Surrogate-model predictions

ML-r2SCAN+rVV10 gives the Fe(110)/NaF(001) (rock salt structure) interface (remark: this method failed a lab check: a work of adhesion's change between two substrates) a work of separation of 0.46 J/m^2.
ML-r2SCAN+rVV10 predicts that 4H SiC(0001)B with an Imma BaPbO3(110) overlayer has a work of separation of 3.46 J/m^2.
ML-r2SCAN+rVV10 predicts that Pbcn Mo2C(101) with a Pnma MoGe2(001) overlayer has a work of separation of 4.28 J/m^2.
ML-r2SCAN+rVV10 gives Pm-3m TaIr3(110) with a Fm-3m Ir(111) overlayer a work of separation of 5.09 J/m^2.
ML-r2SCAN+rVV10 gives R-3m Bi(01-12) on P4/mbm Nb3B2(110) a work of separation of 2.91 J/m^2.
ML-r2SCAN+rVV10 gives Fm-3m Pd(100) with an I41md TaP(103) overlayer a work of separation of 3.82 J/m^2.
ML-r2SCAN+rVV10 gives Pna21 ZnGeN2(010) with a P63/mmc NiAs(10-10) overlayer (remark: this method failed a lab check: work of separation) a work of separation of 1.24 J/m^2.
ML-r2SCAN+rVV10 predicts that P6/mmm YB2(11-20) on Fm-3m Li3Sb(110) (remark: this method failed a lab check: work of separation) has a work of separation of 1.38 J/m^2.
ML-r2SCAN+rVV10 gives Pmmn Ag3Sn(100) with a Pm-3m TmIn3(100) overlayer a work of separation of 1.68 J/m^2.
ML-r2SCAN+rVV10 gives I4/mmm K2MgH4(001) with a P63/mmc PtSn(10-10) overlayer (remark: this method failed a lab check: work of separation) a work of separation of 0.69 J/m^2.
ML-r2SCAN+rVV10 gives I4/mcm Co2B(211) with an Immm V3B4(110) overlayer a work of separation of 4.32 J/m^2.
ML-r2SCAN+rVV10 gives Cmcm Zr3AlN(001) on Pbam Y4C5(010) a work of separation of 3.14 J/m^2.
ML-r2SCAN+rVV10 gives the TiAl(101)/Y-terminated YB2(0001) (aluminium diboride structure) interface (remark: this method has passed no lab check, and failed one on pairs that react) a work of separation of 2.6 J/m^2.
ML-r2SCAN+rVV10 gives Pnnm CuSe2(001) with a Cmce CoGe2(111) overlayer a work of separation of 1.43 J/m^2.
ML-r2SCAN+rVV10 predicts that F-43m Li2AgSb(110) with a Pm-3m TmTl(110) overlayer (remark: this method failed a lab check: work of separation) has a work of separation of 1.41 J/m^2.
ML-r2SCAN+rVV10 predicts that Pnma Cr3C2(100) on Fm-3m ErAs(100) has a work of separation of 2.57 J/m^2.
ML-r2SCAN+rVV10 predicts that Cmcm Ta3N5(001) with a Pm-3m ZrRu(110) overlayer (remark: this method failed a lab check: work of separation) has a work of separation of 3.22 J/m^2.
ML-r2SCAN+rVV10 gives the Rh(111)/Ta2C(0001) (anti-CdI2 structure) interface (remark: this method has passed no lab check, and failed one on pairs that react) a work of separation of 6.36 J/m^2.
ML-r2SCAN+rVV10 gives Cmcm LaRh(010) with a Cmcm Nb2B3(010) overlayer a work of separation of 2.5 J/m^2.
ML-r2SCAN+rVV10 predicts that the Sr(001)/ZrSi(111) (FeB structure) interface (remark: this method has passed no lab check, and failed one on pairs that react) has a work of separation of 1.46 J/m^2.
ML-r2SCAN+rVV10 predicts that R3m MoS2(0001) with a F-43m InSb(100) overlayer has a work of separation of 0.27 J/m^2.
ML-r2SCAN+rVV10 predicts that Pm-3m CuAu3(100) on F-43m GaAs(100) (remark: this method failed a lab check: work of separation) has a work of separation of 1.98 J/m^2.
ML-r2SCAN+rVV10 gives Cmcm ZrSi2(021) with a P4/mmm NbIr(110) overlayer a work of separation of 4.23 J/m^2.
ML-r2SCAN+rVV10 predicts that P42/mnm RuO2(100) with a Fd-3m HfMo2(110) overlayer has a work of separation of 5.62 J/m^2.
ML-r2SCAN+rVV10 predicts that the Tl(0001)/Si-terminated CoSi(111) (FeSi structure) interface (remark: this method has passed no lab check, and failed one on pairs that react) has a work of separation of 1.75 J/m^2.
ML-r2SCAN+rVV10 predicts that Zn(0001) on Ta3N5(011) (pseudobrookite structure) (remark: this method failed its lab check) has a work of separation of 0.96 J/m^2.
ML-r2SCAN+rVV10 gives Pm-3m NiAl(110) with a P6/mmm LaCu2(10-10) overlayer a work of separation of 2.73 J/m^2.
ML-r2SCAN+rVV10 predicts that the Sr(111)/HfSi(111) (FeB structure) interface (remark: this method has passed no lab check, and failed one on pairs that react) has a work of separation of 1.62 J/m^2.
ML-r2SCAN+rVV10 predicts that P63/mcm Hf5Ge3(0001) with a Pm-3m ScPt3(100) overlayer has a work of separation of 5.21 J/m^2.
ML-r2SCAN+rVV10 predicts that Fm-3m ZrC(100) with a P-62m Pt2Ge(10-11) overlayer has a work of separation of 3.04 J/m^2.
ML-r2SCAN+rVV10 gives Fm-3m LaH2(111) on P6/mmm YCu5(10-10) a work of separation of 1.71 J/m^2.
ML-r2SCAN+rVV10 predicts that Fm-3m CsF(110) with a P63mc InN(11-20) overlayer has a work of separation of 0.68 J/m^2.